Compound & Space group & Method & m_e* [m_0] \\
\hline
Sr6V9O2S22 & P-1 & ML-r2SCAN meta-GGA & 12.7 \\
ThO2Bi2 & P-3m1, trigonal & ML-r2SCAN+rVV10 & 0.31 \\
SbAsBr3Cl3F12 & Pna21, orthorhombic & ML-r2SCAN+rVV10 & 9.3 \\
Ra8Y4CuW3O24 & I4/mmm & ML-r2SCAN meta-GGA & 2.8 \\
C9F11N3O2 & Cc, monoclinic & ML-r2SCAN+rVV10 & 8.6 \\
K2VTe3O12 & R-3m & ML-r2SCAN meta-GGA & 1.80 \\
SrAgP & P63/mmc & ML-r2SCAN+rVV10 & 0.48 \\
BaBeHF3 & Pnma, orthorhombic & ML-r2SCAN meta-GGA & 1.55 \\
Ba2ScWO6 & C2/m, monoclinic & ML-r2SCAN+U & 0.86 \\
ZnSeO4 & P41212, tetragonal & ML-r2SCAN meta-GGA & 0.46 \\
AgAlSeO & Cc & ML-r2SCAN meta-GGA & 0.268 \\
MgZnSb4 & P21/c, monoclinic & ML-r2SCAN+rVV10 & 0.265 \\
Y2SeCl4 & P42/mnm, tetragonal & ML-r2SCAN meta-GGA & 1.06 \\
C12H19BiN2O4S & Pc, monoclinic & ML-r2SCAN+rVV10 & 5.3 \\
Na2Ca(CO3)2 & R-3, rhombohedral & ML-r2SCAN meta-GGA & 0.83 \\
KAlVF6 & Imma, orthorhombic & ML-r2SCAN+U & 0.60 \\
Tm3Mg2ZnCo3O12 & R-3m, rhombohedral & ML-r2SCAN+U & 1.54 \\
Li2(BF4)F & R3m & ML-r2SCAN meta-GGA & 0.74 \\
Sr2RhH5 & I4mm & ML-r2SCAN meta-GGA & 0.76 \\
In2W3O12 & C2/c, monoclinic & ML-r2SCAN meta-GGA & 3.5 \\
K4LaCe3S8 & R-3m, rhombohedral & ML-r2SCAN+rVV10 & 3.4 \\
Ge15H14ClN & Cc & ML-r2SCAN+rVV10 & 0.76 \\
C11H8Cl2N2OSe & P-1, triclinic & ML-r2SCAN+rVV10 & 5.1 \\
NaTi2Cl6 & C2/m, monoclinic & ML-r2SCAN+U+rVV10 & 6.7 \\